However they are worded, all statements below give machine-learned estimates of the named method's results, not calculations or measurements. Some random noise has been added.

For a system consisting of an interface between amorphous Tb2O3 and Si(001) containing a substitutional selenium atom (remark: an idealized interface; a learned potential made the glass), the estimated r2SCAN best-site segregation energy is about -2.39 eV.
The estimated r2SCAN prediction for the energy of segregation (dopant at the optimal interface site minus dopant in the semiconductor) of a substitutional arsenic atom at the interface that Si(110) forms with HfGe2 (remark: an idealized interface) is -1.1 eV.
Here the segregation energy (final minus initial energy as the dopant leaves the semiconductor interior for the best interface site) for amorphous Sc0.8Y0.2O1.5 on Si(001) with an extra sodium atom between lattice sites at the interface (remark: an idealized interface; a learned potential made the glass) is given by estimated r2SCAN as -3.0 eV.
Our estimated r2SCAN estimate of the segregation energy (negative when the best interface site is more stable than a site inside the semiconductor) for the amorphous Ga0.7La0.3O1.5/Si(001) interface with the silver interstitial (remark: an idealized interface; a learned potential made the glass) is -1.1 eV.
For the interface segregation energy of an extra aluminum atom between lattice sites at an interface site in the amorphous Hf2La2O7/Si(001) stack (remark: an idealized interface; a learned potential made the glass), estimated r2SCAN yields about -3.51 eV.
